# Approximate values from a learned model for materials that may not exist

At the ML-r²SCAN and r²SCAN+rVV10 level, triclinic H31C30NO9 (space group P1) shows an electronic dielectric constant of 2.73.

At the ML-r2SCAN level, orthorhombic BaGe2B2O8 (space group Pnma) shows an electronic dielectric constant of 2.93.

At the ML-HSE06 level, Sr2ZnIrO6 (space group Fm-3m) shows an electronic dielectric constant of 5.63.

At the ML-r²SCAN+U and HSE06 level, tetragonal NiTaMoO6 (space group P42nm) shows an electronic dielectric constant of 5.77.

At the ML-HSE06 level, Cu2MgTiO4 (space group C2/m) shows an electronic dielectric constant of 5.18.

At the ML-r2SCAN level, Cd3GeO4 (space group P41) shows an ε_∞ (r2SCAN) of 5.63.

At the ML-r2SCAN level, orthorhombic SrLuAuSe2S (space group Cmcm) shows an electronic dielectric constant of 7.34.

According to ML-r2SCAN, hexagonal Sc2(TeO3)3 (scandium tellurite) (space group P63/m) has an electronic dielectric constant of 3.52.

According to ML-HSE06, Bi2O2(SO4) (space group Pnma) has an electronic dielectric constant of 4.44.

According to ML-HSE06, Mg2Nb2MoO8 (space group C2/c) has an electronic dielectric constant of 5.58.

At the ML-r²SCAN+U and HSE06 level, trigonal Na2BaCoV2O8 (space group P-3) shows an electronic dielectric constant of 3.56.

According to ML-HSE06, orthorhombic Cu8GeSi3O16 (space group C222) has an electronic dielectric constant of 3.57.

According to ML-HSE06, orthorhombic RaMgF4 (space group Cmc21) has an electronic dielectric constant of 2.24.

According to ML-r2SCAN, triclinic TiHg12Ge4O16 (space group P-1) has an electronic dielectric constant of 5.69.

At the ML-r²SCAN+U and HSE06 level, TiWO2(PO4)2 (space group P4/n) shows an electronic dielectric constant of 3.57.

According to ML-r2SCAN, CsTaF6 (space group R-3) has an electronic dielectric constant of 2.09.